Surrogate-model predictions

Task: estimate the ML-predicted r2SCAN+rVV10 result for trigonal dititanium oxide (0001) deposited on monoclinic Hf2Te(001).
Answer: work of separation 2.53 J m-2

Task: estimate the ML-predicted r2SCAN+rVV10 result for cubic copper niobium sulfide (100) deposited on tetragonal zirconia(001).
Answer: work of separation 0.64 J m-2

Task: estimate the ML-predicted r2SCAN+rVV10 result for hexagonal vanadium diboride (10-11) deposited on hexagonal Nb2AlC(0001).
Answer: work of separation 5.03 J m-2

Task: estimate the ML-predicted r2SCAN+rVV10 result for cubic indium arsenide (110) deposited on tetragonal germanium dioxide (110).
Answer: work of separation 0.9 J m-2

Q: What does ML-predicted r2SCAN+rVV10 give for Pm-3m LaPb3(111) on P-6m2 NbN(10-10)?
A: The work of separation is 1.28 J m-2.

Task: estimate the ML-predicted r2SCAN+rVV10 result for I41/amd Sn(110) on P63/mmc Tc(10-10).
Answer: work of separation 2.87 J m-2

Q: What does ML-predicted r2SCAN+rVV10 give for hexagonal Ti2GaC(0001) deposited on cubic zinc selenide (110) (remark: this method failed a lab check: work of separation)?
A: The work of separation is 2.74 J m-2.

Q: What does ML-predicted r2SCAN+rVV10 give for rock-salt potassium hydride (100) deposited on cubic cadmium fluoride (111)?
A: The work of separation is 0.45 J m-2.

Task: estimate the ML-predicted r2SCAN+rVV10 result for delafossite PtCoO2(0001) deposited on rhombohedral thallium bismuth sulfide (10-14) (remark: this method failed a lab check: work of separation).
Answer: work of separation 3.08 J m-2

Task: estimate the ML-predicted r2SCAN+rVV10 result for a Cu3Au(111) coating on polar orthorhombic hafnia-type hafnium oxide (100) (remark: this method failed a lab check: a work of adhesion's change between two substrates).
Answer: work of separation 0.86 J m-2

Q: What does ML-predicted r2SCAN+rVV10 give for a lanthanum(111) coating on 4H-type silicon carbide (10−10) (remark: this method failed its lab check)?
A: The work of separation is 3.33 J m-2.

Q: What does ML-predicted r2SCAN+rVV10 give for zinc-blende aluminum antimonide (110) deposited on cubic zinc gallate (110)?
A: The work of separation is 1.61 J m-2.

Task: estimate the ML-predicted r2SCAN+rVV10 result for an aluminum(111) coating on Co-ended cobalt monosilicide (111) (remark: this method has passed no lab check, and failed one on pairs that react).
Answer: work of separation 2.69 J m-2

Task: estimate the ML-predicted r2SCAN+rVV10 result for Cu(001) on MgF2(101) (rutile structure) (remark: this method failed a lab check: a work of adhesion's change between two substrates).
Answer: work of separation 0.49 J m-2

Task: estimate the ML-predicted r2SCAN+rVV10 result for P4/nmm Ta2Se(001) on Pnma HfSi(001).
Answer: work of separation 0.82 J m-2

Task: estimate the ML-predicted r2SCAN+rVV10 result for titanium disilicide (111) (Fddd) deposited on hexagonal lanthanum(0001).
Answer: work of separation 2.7 J m-2

Q: What does ML-predicted r2SCAN+rVV10 give for cubic Cu3Au(110) deposited on orthorhombic perovskite sodium magnesium fluoride (001) (remark: this method failed a lab check: work of separation)?
A: The work of separation is 0.74 J m-2.

Task: estimate the ML-predicted r2SCAN+rVV10 result for cubic cadmium sulfide (110) deposited on half-Heusler LiAlSi(110).
Answer: work of separation 1.63 J m-2

Task: estimate the ML-predicted r2SCAN+rVV10 result for cubic lead selenide (100) deposited on orthorhombic LaOS(201).
Answer: work of separation 0.73 J m-2

Task: estimate the ML-predicted r2SCAN+rVV10 result for Fm-3m NiSi2(110) on P4/mbm Nb3B2(100).
Answer: work of separation 3.63 J m-2

Task: estimate the ML-predicted r2SCAN+rVV10 result for cubic copper(I) bromide (110) deposited on tetragonal zinc tin arsenide (110).
Answer: work of separation 0.84 J m-2

Q: What does ML-predicted r2SCAN+rVV10 give for hexagonal niobium nitride (10-10) deposited on hexagonal molybdenum mononitride (10-10)?
A: The work of separation is 3.11 J m-2.

Q: What does ML-predicted r2SCAN+rVV10 give for fcc copper(110) deposited on trigonal bismuth phosphate (0001) (remark: this method failed a lab check: work of separation)?
A: The work of separation is 1.15 J m-2.

Q: What does ML-predicted r2SCAN+rVV10 give for trigonal titanium disulfide (0001) deposited on trigonal AgScSe2(10-10)?
A: The work of separation is 0.26 J m-2.

Task: estimate the ML-predicted r2SCAN+rVV10 result for cubic cobalt aluminide (100) deposited on chalcopyrite magnesium germanium arsenide (110) (remark: this method failed a lab check: work of separation).
Answer: work of separation 3.83 J m-2

Task: estimate the ML-predicted r2SCAN+rVV10 result for cubic scandium arsenide (100) deposited on hexagonal Ti2AlC(0001).
Answer: work of separation 3.22 J m-2

Task: estimate the ML-predicted r2SCAN+rVV10 result for cubic ZrRh3(111) deposited on AlB2-type yttrium disilicide (10-10).
Answer: work of separation 3.85 J m-2

Q: What does ML-predicted r2SCAN+rVV10 give for Pm-3n Mo3Ge(110) on I41md TaAs(001)?
A: The work of separation is 4.98 J m-2.

Q: What does ML-predicted r2SCAN+rVV10 give for fcc aluminum(111) deposited on orthorhombic Ti3B4(001)?
A: The work of separation is 2.88 J m-2.

Task: estimate the ML-predicted r2SCAN+rVV10 result for Pm-3m Ti3AlC(100) on F-43m LiZnP(110) (remark: this method failed a lab check: work of separation).
Answer: work of separation 1.85 J m-2

Task: estimate the ML-predicted r2SCAN+rVV10 result for Fm-3m ThO2(110) on Pnma Ca3SiO(001).
Answer: work of separation 1.54 J m-2

Task: estimate the ML-predicted r2SCAN+rVV10 result for P-3m1 Zr5Te6(10-11) on Fm-3m CsF(100) (remark: this method failed a lab check: work of separation).
Answer: work of separation 0.38 J m-2